Neural-network predictions for materials that may not exist.

Bi2 Cs3 Lu1 S6 (space group No. 62) by ML-r²SCAN+rVV10 -> distance to the next valence band 0.00 eV
BaPdO3 (space group Pnma) by ML-DFT-r2SCAN -> distance to the next valence band 0.00 eV
Br6 Cs1 In1 K2 (space group No. 146) by ML-r²SCAN+rVV10 -> distance to the next valence band 0.00 eV
Au1 B2 La3 O9 (space group No. 14) by ML-DFT-r2SCAN -> distance to the next valence band 0.00 eV
Fr4MnCdI4Cl4 (space group P21/m) by ML-r²SCAN+rVV10 -> distance to the next valence band 0.02 eV
Al2 S1 Te4 (space group No. 126) by ML-r²SCAN+rVV10 -> distance to the next valence band 0.01 eV
C11H11ClN2O6Al (space group No. 2) by ML-r²SCAN+rVV10 -> distance to the next valence band 0.04 eV
B12 Cl12 H22 N4 O12 (space group No. 2) by ML-r²SCAN+rVV10 -> distance to the next valence band 0.01 eV
Rb2CdZn2O4 (space group C2/m) by ML-DFT-r2SCAN -> distance to the next valence band 0.23 eV
Br5 H14 N1 Sc3 (space group No. 9) by ML-r²SCAN+rVV10 -> distance to the next valence band 0.09 eV
Cr1 S6 Sc3 (space group No. 148) by ML-r²SCAN+rVV10 -> distance to the next valence band 0.03 eV
C16H15Ti2O3P (space group No. 2) by ML-r²SCAN+rVV10 -> distance to the next valence band 0.01 eV
C14H10As2CaO4S4 (space group No. 2) by ML-r²SCAN+rVV10 -> distance to the next valence band 0.06 eV
Fe1 Li3 O6 Rh2 (space group No. 128) by ML-DFT-r2SCAN -> distance to the next valence band 0.01 eV
Ir3 Mo2 Se18 Si3 Sr4 (space group No. 14) by ML-DFT-r2SCAN -> distance to the next valence band 0.00 eV
F21 K9 Pu2 Th1 (space group No. 64) by ML-DFT-r2SCAN -> distance to the next valence band 0.00 eV
Cu1 Rb1 Se4 Y2 (space group No. 87) by ML-r²SCAN+rVV10 -> distance to the next valence band 0.04 eV
C6H8KMoTe4 (space group No. 15) by ML-r²SCAN+rVV10 -> distance to the next valence band 0.01 eV
Cs1 F6 P1 (space group No. 166) by ML-DFT-r2SCAN -> distance to the next valence band 0.01 eV
B9 Fr2 Hg1 Se9 (space group No. 2) by ML-DFT-r2SCAN -> distance to the next valence band 0.06 eV
F5 H8 In1 Sb2 (space group No. 15) by ML-r²SCAN+rVV10 -> distance to the next valence band 0.17 eV
Br1 Dy1 O4 W1 (space group No. 12) by ML-DFT-r2SCAN -> distance to the next valence band 0.57 eV
Cl6 Rb1 Ta1 (space group No. 148) by ML-r²SCAN+rVV10 -> distance to the next valence band 0.00 eV
Ba6 S2 Se6 Zn3 (space group No. 2) by ML-r²SCAN+rVV10 -> distance to the next valence band 0.15 eV
C12H9FNb4O (space group No. 2) by ML-r²SCAN+rVV10 -> distance to the next valence band 0.04 eV
Pb9H13SO4 (space group Cc) by ML-r²SCAN+rVV10 -> distance to the next valence band 0.05 eV
In5 Mg2 O3 Sb1 Te5 (space group No. 2) by ML-r²SCAN+rVV10 -> distance to the next valence band 0.12 eV
Ru2Ge3 (space group Pbcn) by ML-DFT-r2SCAN -> distance to the next valence band 0.40 eV
C2 Na2 O4 (space group No. 55) by ML-DFT-r2SCAN -> distance to the next valence band 0.00 eV
Hf2 O5 Sc2 Te2 (space group No. 139) by ML-r²SCAN+rVV10 -> distance to the next valence band 0.08 eV
Ba13Ge8Si6As22 (space group I-42m) by ML-r²SCAN+rVV10 -> distance to the next valence band 0.00 eV
H7 N5 O4 Sn2 (space group No. 14) by ML-r²SCAN+rVV10 -> distance to the next valence band 0.00 eV